Machine-learning estimates, not calculations

Q: What does ML-estimated r2SCAN+rVV10 give for MgCu2-type ScNi₂(100) on a rhombohedral LiPb(11-20) substrate?
A: The work of separation is 1.92 J/m².

Task: estimate the ML-estimated r2SCAN+rVV10 result for tetragonal TaTe₄(110) on a tetragonal TiGa₃(001) substrate.
Answer: work of separation 1.15 J/m²

Q: What does ML-estimated r2SCAN+rVV10 give for face-centered cubic Rh(111) on a monoclinic Ag₂ZnSiO₄(010) substrate (remark: this method failed a lab check: work of separation)?
A: The work of separation is 1.89 J/m².

Q: What does ML-estimated r2SCAN+rVV10 give for Pd(001) on Ga2O3(010) (β-gallia structure) (remark: this method failed a lab check: a work of adhesion's change between two substrates)?
A: The work of separation is 1.84 J/m².

Task: estimate the ML-estimated r2SCAN+rVV10 result for tetragonal Y₂BiO₂(101) on a tetragonal MoO₂(100) substrate.
Answer: work of separation 1.52 J/m²

Q: What does ML-estimated r2SCAN+rVV10 give for cubic MnS(100) on an orthorhombic GeS(001) substrate?
A: The work of separation is 0.48 J/m².

Task: estimate the ML-estimated r2SCAN+rVV10 result for P63mc MoN(11-20) on R-3c InF3(01-12) (remark: this method failed a lab check: work of separation).
Answer: work of separation 2 J/m²

Task: estimate the ML-estimated r2SCAN+rVV10 result for orthorhombic Fe₃C(110) on a hexagonal Ru(0001) substrate.
Answer: work of separation 4.96 J/m²

Q: What does ML-estimated r2SCAN+rVV10 give for P42/mnm FeGa3(001) on Fdd2 Ba3P4(100)?
A: The work of separation is 1.87 J/m².

Task: estimate the ML-estimated r2SCAN+rVV10 result for Pnma PtSi(101) on P63/mmc PtSn(10-10).
Answer: work of separation 1.84 J/m²

Task: estimate the ML-estimated r2SCAN+rVV10 result for oP₁₀-CrB₄(001) on a hexagonal Mo₂GaC(0001) substrate.
Answer: work of separation 5.63 J/m²

Q: What does ML-estimated r2SCAN+rVV10 give for tetragonal HfH₂(112) on a body-centered cubic Na(110) substrate?
A: The work of separation is 0.99 J/m².

Task: estimate the ML-estimated r2SCAN+rVV10 result for Pnma SrGd2O4(100) on P-3m1 CaZn2P2(0001).
Answer: work of separation 0.7 J/m²

Q: What does ML-estimated r2SCAN+rVV10 give for hexagonal Mg(10-10) on a rhombohedral Ti₈C₅(01-15) substrate?
A: The work of separation is 2.43 J/m².

Task: estimate the ML-estimated r2SCAN+rVV10 result for Sb(0001) on Si₂N₂O(110) (remark: this method failed its lab check).
Answer: work of separation 0.65 J/m²

Task: estimate the ML-estimated r2SCAN+rVV10 result for Sr(001) on TiAl-terminated Ti₃AlN(001) (remark: this method has passed no lab check, and failed one on pairs that react).
Answer: work of separation 1.2 J/m²